# Surrogate-model predictions for known or invented materials (not simulated directly)

BaSr3Ga2Sb2O12 (space group P-1) by ML-r2SCAN meta-GGA -> predicted band gap 2.1 eV
RbHfSe2F (space group P21/m) by ML-r2SCAN+rVV10 -> predicted band gap 1.7 eV
amorphous Al2O3 covered by VAu by ML-r2SCAN meta-GGA (remark: a learned potential made the glass) -> unrelaxed W_ad 1.1 J m-2
bilayer of PdSO3 by ML-r2SCAN+rVV10 (remark: this method failed a lab check) -> separation work 0.31 J m-2
Cs2RbNpO5 (space group Immm), temp. 300 K by ML-r2SCAN meta-GGA -> κ_L (isotopically pure) 1.4 W m⁻¹ K⁻¹
monolayer SnSe2 on Pd(110) by ML-r2SCAN+rVV10 -> work per unit area to rigidly separate the interface 2.3 J m-2
Hf0.7Si0.3O2 glass by ML-r2SCAN meta-GGA (remark: a learned potential made the glass) -> total dielectric constant (electronic + ionic) 13
tetragonal HgCdTe2(100) [zincblende (110)] with an orthorhombic BaCu2Se2(100) overlayer by ML-r2SCAN+rVV10 (remark: this method failed a lab check) -> interface separation energy 0.8 J m-2
K26Se58Te16 glass by ML-r2SCAN+rVV10 (remark: a learned potential made the glass) -> formation energy per atom -0.3 eV/atom
AlGaAs (Al content 12.5%)/In0.125Ga0.875As0.875P0.125 heterojunction (substrate: InP(001)) by ML-HSE06+SOC (remark: this method failed a lab check) -> ΔE_c (In0.125Ga0.875As0.875P0.125 relative to Al0.125Ga0.875As) -0.1 eV
Fr2CrSnTe4S2 (space group C2/m), temp. 300 K by ML-r2SCAN+rVV10 -> κ_L (isotopically pure) 0.5 W m⁻¹ K⁻¹
P-3m1 Ge2As2Te5(0001) on P213 RuSi(100) by ML-r2SCAN+rVV10 with HSE06 band edges -> ΔE_v (Ge2As2Te5 relative to RuSi) 0.0 eV
TaSe2/monolayer PtTe2 contact by ML-r2SCAN+rVV10 with HSE06 band edges (remark: this method failed a lab check) -> n-type Schottky barrier 1.0 eV
Sr3Al2TiO9 (space group P-3m1) by ML-r2SCAN meta-GGA -> shear modulus 96 GPa
Cr3PdN (space group Pm-3m), migration of the nitrogen vacancy, path: the easiest by ML-r2SCAN on a learned potential's paths -> E_m 2.7 eV
La3InO6 (space group Cmc21) by ML-PBE0 -> enthalpy of formation -3.1 eV/atom
YH2/ZnS(110) by ML-r2SCAN meta-GGA -> interfacial energy γ -1.0 J m-2
tetragonal MgSiAs2(001) with an orthorhombic Cu3Sn(100) overlayer by ML-r2SCAN+rVV10 (remark: this method failed a lab check) -> interface separation energy 1.4 J m-2
MgZr3Al (space group Cmcm) by ML-r2SCAN meta-GGA -> predicted band gap 0.0 eV
amorphous HfO2 covered by Zr3Sr, with 2 interfacial O atoms per nm² by ML-r2SCAN meta-GGA (remark: a learned potential made the glass) -> unrelaxed W_ad 3.2 J m-2
film of B2 ErMg(111) on tetragonal MgSiAs2(101), lattice match 2 by ML-r2SCAN+rVV10 with HSE06 band edges (remark: this method failed a lab check; 4f levels left out) -> n-type Schottky barrier 0.4 eV
LiSr4Tm3Se8 (space group R-3m) by ML-r2SCAN meta-GGA -> ρ(300 K) 31 μΩ·cm
NaCoGa6(0 0 1) surface (space group P4/mmm) by ML-RPBE -> RPBE adsorption energy of H -0.1 eV
YbSi2N2 (space group P3m1) by ML-r2SCAN, quasi-harmonic to first order -> mean linear thermal expansion coefficient at room temperature from r2SCAN 6 10⁻⁶/K